compound	symmetry	system	functional	remark	result
1L MoS2 in contact with Ti (0001)	-	-	ML-r2SCAN+rVV10	-	unrelaxed separation energy per unit area 3.0 J m-2
BaLaAgS3	Pnma	-	ML-r2SCAN+rVV10	-	electron effective mass m* 0.9 m₀
Al2AsP	R3m	-	ML-DD-r2SCANH with spin-orbit coupling	-	estimated band gap Eg 2.3 eV
tetragonal ZnF2 (100) on top of orthorhombic AlInN2 (010) [wurtzite (10-10)]	-	-	ML-r2SCAN+rVV10 with HSE06 band edges	-	VBO (ZnF2 − AlInN2) -2.7 eV
Zr5Nb2B8	P4/mmm	-	ML-DFT-r2SCAN	-	rigidity modulus 165 GPa
Ti6PdGe	Pm-3	(201) face	ML-DFT-r2SCAN	-	surface energy per unit area 2.1 J m-2
cubic SrSe (100) on top of rhombohedral RbLaO2 (10-14)	-	-	ML-r2SCAN+rVV10 with HSE06 band edges	-	VBO (SrSe − RbLaO2) 0.9 eV
Ga3Ge2	R-3m	(01-18) surface	ML-DFT-r2SCAN	-	surface energy per unit area 0.6 J m-2
Ti3Pt in contact with SiGe (001)	-	-	ML-r2SCAN with HSE06 band edges	this method failed a lab check	n-type Schottky barrier height 0.5 eV
GaAs/In0.3125Al0.6875As0.6875P0.3125 interface on In0.6875Al0.3125P(001)	-	-	ML-HSE06 with spin–orbit coupling	this method failed a lab check	VBO (GaAs − In0.3125Al0.6875As0.6875P0.3125) 0.5 eV
SbAsO4	P21/m	Ga on Sb's site	ML-r2SCAN+rVV10 with HSE06 band edges	further charges may be stable	(0/-) thermodynamic transition level above the valence band edge 2.9 eV
crystalline Mo3Ta on amorphous HfO2	-	-	ML-DFT-r2SCAN	a learned potential made the glass	unrelaxed interfacial separation energy per unit area 2.8 J m-2